ML-r2SCAN predicts that a (201)-oriented CoRh2Si2 surface (space group P4/mbm) has a work function Φ of 4.9 eV.
ML-r²SCAN+rVV10 gives a-Ge22Sn9Se69 (remark: a learned potential made the glass) an energy of formation ΔEf of -0.2 eV/atom.
ML-r2SCAN gives Al on O-terminated diamond(100) an energy per unit interface area of -5.2 J/m2.
ML-r²SCAN+rVV10 gives a (11-20)-oriented NaGeCl3 surface (space group R3m) (from the bulk band edges) a valence band maximum below the vacuum level of 5.9 eV.